In2Ga4O9 (P63/mcm) by ML-r2SCAN and HSE06 → ε_∞ 3.8
RaCaFe(PO4)2 (P-1) by ML-HSE06 → ε_∞ 2.9
ZrSn2Se6 (P3m1) by ML-r2SCAN and r2SCAN+rVV10 → ε_∞ 10
Tl6Ge3Te8Se4 (Pnma) by ML-HSE06 → ε_∞ 11
BaTiF6 (P-62c) by ML-HSE06 → ε_∞ 2.5
Al4Ag2P3CN11 (P-1) by ML-r2SCAN → r2SCAN-calculated ε_inf 4.6
Ba4Al2Pd2O11 (R-3c) by ML-r2SCAN → r2SCAN-calculated ε_inf 4.8
Rb2SiO3 (P-3) by ML-r2SCANh → ε_∞ 2.4
C8H6AgNO2 (P21/c) by ML-r2SCAN+U and PBEsol+U → ε_∞ 3.5
Cs3Pb2CuF9 (C2/m) by ML-r2SCAN → r2SCAN-calculated ε_inf 2.9
NaBaScMoO6 (F-43m) by ML-r2SCAN+U → ε_∞ 5.1
Mg2Cu2SnSb3P4O20 (P-4) by ML-HSE06 → ε_∞ 3.4
BaCu2O4 (Fmmm) by ML-r2SCAN → ε_∞ 5.5
RaSb6O16 (Amm2) by ML-r2SCANh → ε_∞ 3.6
AlSb (Pm-3n) by ML-r2SCAN → r2SCAN-calculated ε_inf 8
SnSi13C14 (P1) by ML-r2SCAN → r2SCAN-calculated ε_inf 7.0